orthorhombic Nd<sub>3</sub>TcO<sub>7</sub> (space group C222<sub>1</sub>) was studied in ML-r2SCAN and HSE06, where its centre of the most intense infrared absorption band equals 329 cm⁻¹. K4CaHgGeO6 (space group P21/c) was studied in ML-DFT-r2SCAN, where its centre of the most intense infrared absorption band equals 622 cm⁻¹. rhombohedral Si<sub>3</sub>Ir<sub>2</sub>S<sub>3</sub> (space group R-3) was studied in ML-DFT-r2SCAN, where its centre of the most intense infrared absorption band equals 376 cm⁻¹. Within ML-r2SCAN+rVV10 and r2SCAN, Mg2InGa3Te4S4 (space group R-3) is found to have a centre of the most intense infrared absorption band of 298 cm⁻¹. Within ML-DFT-r2SCAN, monoclinic SrCaAlInO<sub>5</sub> (space group C2/c) is found to have a centre of the most intense infrared absorption band of 621 cm⁻¹. Within ML-DFT-r2SCAN, K3NdAs2O8 (space group P-3m1) is found to have a centre of the most intense infrared absorption band of 817 cm⁻¹. Within ML-DFT-r2SCAN, rhombohedral Li<sub>3</sub>Al<sub>3</sub>W<sub>4</sub>S<sub>2</sub>O<sub>24</sub> (space group R3) is found to have a centre of the most intense infrared absorption band of 890 cm⁻¹. triclinic TlV(P<sub>2</sub>O<sub>7</sub>)<sub>2</sub> (space group P1) was studied in ML-r2SCAN+U and HSE06, where its centre of the most intense infrared absorption band equals 943 cm⁻¹.